Machine-learning estimates, not calculations

Formula, System, Theory, Result
4H-SiC, nearest-neighbour configuration of substitutional B on the C site and S occupying one Si site, ML-HSE06, binding energy (positive if they attract) (B_C(-1) + S_Si(+1) → B_C–S_Si(0)) 1.56 eV
monoclinic HfO2, first-neighbour pair formed by a single O interstitial and Mg at a site normally held by Hf, ML-HSE06, binding energy (positive if they attract) (Mg_Hf(-2) + O_i(0) → Mg_Hf–O_i(-2)) 0.6 eV